| formula | space group | method | highest longitudinal phonon frequency at gamma [cm-1] |
|---|---|---|---|
| RbC4N5 | P21/c, #14 | ML-r²SCAN | 2256 |
| CrPO4 (chromium phosphate) | C2/m, #12 | ML-r2SCAN+U | 1240 |
| W2O5 (tungsten pentoxide) | Pmmn, #59 | ML-r2SCAN+U+rVV10 | 955 |
| Mn2FeTaO6 | P21/c, #14 | ML-r2SCAN+U | 759 |
| NaFeCl3 | Pnma, #62 | ML-r2SCAN+U+rVV10 | 304 |
| InAlCrF6 | C2, #5 | ML-r2SCAN+U | 646 |
| RbNaCuP | Pmmn, #59 | ML-r2SCAN+rVV10 | 362 |
| MgMn2V2O8 | Amm2, #38 | ML-r2SCAN+U | 944 |
| CaPdMoO6 | Aem2, #39 | ML-r²SCAN | 835 |
| Al2HfO5 | P-1, #2 | ML-r²SCAN | 875 |
| SrCaCd4O6 | Aem2, #39 | ML-r2SCAN+U | 523 |
| NaYSe2 | R-3m | ML-r2SCAN+rVV10 | 247 |
| Sr3YNiB3PtO11 | Cm, #8 | ML-r2SCAN+U | 1374 |
| RbNbO3 (rubidium niobate) | Pbcm, #57 | ML-r²SCAN | 911 |
| PdNb2O6 | C2/c, #15 | ML-r²SCAN | 911 |
| CaZn3Si4Ag8F32 | Amm2 | ML-r²SCAN | 843 |
| RhScO4 | P2/c | ML-r²SCAN | 750 |
| HfTiO4 | P2/c | ML-r²SCAN | 838 |
| Ag2Al2Te3S | C2, #5 | ML-r2SCAN+rVV10 | 423 |
| Rb2SnO3 (rubidium stannate) | Pnma, #62 | ML-r²SCAN | 711 |
| Al2GeO4(CN2) | P21/c, #14 | ML-r²SCAN | 2035 |
| LiAuF4 (lithium tetrafluoroaurate) | I4/mcm, #140 | ML-r²SCAN | 636 |
| K9CuSe2S4O2 | Fmm2 | ML-r2SCAN+rVV10 | 629 |
| NiHf4(PO4)6 | R-3 | ML-r²SCAN | 1281 |